compound  space group  system  method  remark  result
amorphous 68MgO–20TiO2–12TeO2 (mol%)  -  -  ML-r2SCAN+rVV10  a learned potential made the glass  density 3.77 g/cm³
Y2O2(O2)  P31m, No. 157  (11-20) facet  ML-r²SCAN  -  ionization potential 4.57 eV
Cd  Fm-3m  dilute Ni solute  ML-r²SCAN  -  heat of solution from its element 0.93 eV
Zn2HgS3  P3221, No. 154  -  ML-r2SCAN and r2SCAN+rVV10  -  static dielectric constant 11.8
Be2Cr3IrS8  R-3m, No. 166  (10-11) facet  ML-r²SCAN  -  surface energy 1.05 J/m2
monolayer ZrS3 on NbN(100)  -  -  ML-r2SCAN+rVV10  -  unrelaxed work of separation 2.65 J/m²
ZrGa3Pt  P4/nmm  -  ML-r²SCAN  -  resistivity at 300 K 32.1 μΩ cm
FeSi3Ir3Pd3Pt  P3  -  ML-r²SCAN  -  plasma frequency 2.56 eV